Surrogate-model predictions

- PtIn₂(110) (Fm3̄m)/ScGe(001) (Cmcm) stack: ML-estimated r²SCAN+rVV10 work of separation W_sep 1.73 J m-2
- MoC(101̄0) (P6̄m2)/YGe₃(010) (Cmcm) stack: ML-estimated r²SCAN+rVV10 work of separation W_sep 3.85 J m-2
- ZrMo₂(110) (Fd3̄m)/In₄Te₃(010) (Pnnm) stack: ML-estimated r²SCAN+rVV10 (remark: this method failed a lab check: work of separation) work of separation W_sep 1.95 J m-2
- NiSi₂(111) (Fm3̄m)/BN(0001) (P6₃/mmc) stack: ML-estimated r²SCAN+rVV10 (remark: this method failed a lab check: work of separation) work of separation W_sep 0.32 J m-2
- Nb₃Sn(100) (Pm3̄n)/ZrNi₃(101̄0) (P6₃/mmc) stack: ML-estimated r²SCAN+rVV10 work of separation W_sep 4.15 J m-2
- CsAuCl₃(112) (I4/mmm)/LaAlO₃(110) (Pm3̄m) stack: ML-estimated r²SCAN+rVV10 work of separation W_sep 0.61 J m-2
- Pbam Y4C5(110) on Pnma ZrPtGe(100): ML-estimated r²SCAN+rVV10 work of separation W_sep 2.72 J m-2
- Ag₃Sn(021) (Pmmn)/TaNi₃(010) (Pmmn) stack: ML-estimated r²SCAN+rVV10 work of separation W_sep 3.19 J m-2
- CaAg(001) (Cmcm)/PbBi₂S₄(001) (Pnma) stack: ML-estimated r²SCAN+rVV10 (remark: this method failed a lab check: work of separation) work of separation W_sep 1.98 J m-2
- LiO(101̄2) (P6₃/mmc)/PbS(100) (Fm3̄m) stack: ML-estimated r²SCAN+rVV10 work of separation W_sep 0.9 J m-2
- DyNiSb(100) (F4̄3m)/NaRhO₂(101̄4) (R3̄m) stack: ML-estimated r²SCAN+rVV10 work of separation W_sep 2.24 J m-2
- LaH₂(110) (Fm3̄m)/ZrB₂(101̄1) (P6/mmm) stack: ML-estimated r²SCAN+rVV10 work of separation W_sep 1.47 J m-2
- MgSe(100) (Fm3̄m)/CaO(100) (Fm3̄m) stack: ML-estimated r²SCAN+rVV10 work of separation W_sep 0.56 J m-2
- Cu₃Au(111) bonded to Ta₂C(0001): ML-estimated r²SCAN+rVV10 (remark: this method has passed no lab check, and failed one on pairs that react) work of separation W_sep 4.32 J m-2
- As(0001) (R3̄m)/NaInS₂(101̄1) (R3̄m) stack: ML-estimated r²SCAN+rVV10 (remark: this method failed a lab check: work of separation) work of separation W_sep 0.28 J m-2
- Sb₂TeSe₂(0001) (R3m)/InP(111)B (F4̄3m) stack: ML-estimated r²SCAN+rVV10 work of separation W_sep 0.34 J m-2